Learned estimates of DFT results for possibly hypothetical materials (not first-principles results):

Compound; Space group; System; Theory; E_sol relative to the pure solute element [eV]
Ti; No. 194; isolated Rh solute atom; ML-r²SCAN; -0.9